Estimated by a model fitted to DFT

Compound, Functional, Work of interfacial separation [J m⁻²]
orthorhombic CoGe2(201) covered by hexagonal Hf5Al3N(10-10), estimated r2SCAN+rVV10, 3.09